A fitted model's guesses for known or invented materials (not calculations).

ML-HSE06 + spin-orbit coupling run on InₓAl₁₋ₓP (x = 0.75)/In₀.₃₇₅Ga₀.₆₂₅As₀.₈₇₅P₀.₁₂₅ interface (substrate: GaAs(001)) (remark: this method failed a lab check) finished: valence band step from In₀.₃₇₅Ga₀.₆₂₅As₀.₈₇₅P₀.₁₂₅ to In₀.₇₅Al₀.₂₅P = -0.59 eV
ML-r²SCAN with HSE06 band edges run on HfRh on GaN(101̄0) (remark: this method failed a lab check) finished: barrier height ΦBn = 0.65 eV
ML-r²SCAN+rVV10 run on Pd₃P₂Se₆O₂ in P3̄m1, No. 164, T = 300 K finished: phonon thermal conductivity of the isotopically pure crystal = 1.74 W/m·K
ML-r²SCAN run on GeTl₃ in P4₂/mnm, No. 136 finished: estimated E_gap = 0.00 eV